Estimates, from a fitted model

Columns: ML-estimated bulk modulus [GPa]; ML-estimated Debye temperature [K]; ML-estimated coefficient of thermal conductivity [W/(m K)]
Sr6Gd4Zn3W3S24 52 260 0.77
Ba3SrSi8P8O8 50 350 2.5
LaSiAsS6 40 270 1.3
Al0.08Ge0.92 69 330 9
Ni2Mo3C0.2O0.8 310 480 9
CoSbY 100 310 2.4
Ti0.04Nb0.96 170 270 32
CaAl3IF10 56 390 2.4
Mn6Si5 [Ibam] 160 620 6.1
Ta0.27W0.73B 340 550 40
Te0.09Se0.91 16 160 1.0
CdGeH6O6 42 360 1.4
HoPt1.4Zn0.6 [Pnma] 140 230 21
K5P3Zn2 21 230 1.7
MgGeTl2 41 120 28
Ba2MgTl2O6 100 280 1.9
SnMoO4 200 530 7.5
BIr3Au 280 270 27
KPrV5O13 69 400 2.0
Dy2Co2SiO7 [P-42_1m] 150 460 2.4
Sb6.47Pd4Sn5.53 77 220 17
Be0.9Zn0.1O 200 1000 22
Zn0.68C0.32N0.67 74 340 3.5
RbFePO4 49 370 2.2
Ga0.051Ge0.949H0.019O1.984 90 450 12
Fe2GeC 170 430 11
SrMo2 100 240 21
Ba2Zn2Sb2O [P6_3/mmc] 46 220 1.2
Bi13S20 37 200 0.9
Zn2NiF6 [P2_1/c] 110 430 4.3
Ca2O 41 340 78
B2O5Zn2 110 490 5.6